Surrogate-model predictions

We ran ML-predicted r²SCAN+rVV10 on Ta3B2(100) on a RbDyS2(10-11) substrate (remark: this method failed a lab check: work of separation) and found that its ideal work of separation is 1.73 J m-2.
When TbZn(110) on a Sr2TiO4(001) substrate is calculated with ML-predicted r²SCAN+rVV10 (remark: this method failed a lab check: work of separation), the ideal work of separation is 1.22 J m-2.
When the ZnWO4(010) (wolframite type)–Y(0001) interface is calculated with ML-predicted r²SCAN+rVV10 (remark: this method failed a lab check: a work of adhesion's change between two substrates), the ideal work of separation is 2.76 J m-2.
When SrMg2Bi2(0001) on an InSe(0001) (P-6m2) substrate is calculated with ML-predicted r²SCAN+rVV10, the ideal work of separation is 0.34 J m-2.
We ran ML-predicted r²SCAN+rVV10 on CuInSe2(110) on a tetragonal PbTiO3(100) substrate and found that its ideal work of separation is 0.68 J m-2.
When MoN(10-11) on a CaP(10-10) substrate is calculated with ML-predicted r²SCAN+rVV10 (remark: this method failed a lab check: work of separation), the ideal work of separation is 2.6 J m-2.
When RhTe(10-10) on a MoN(11-20) substrate is calculated with ML-predicted r²SCAN+rVV10, the ideal work of separation is 1.56 J m-2.
We ran ML-predicted r²SCAN+rVV10 on DyH2(111) on a hexagonal NbN(10-10) substrate and found that its ideal work of separation is 2.35 J m-2.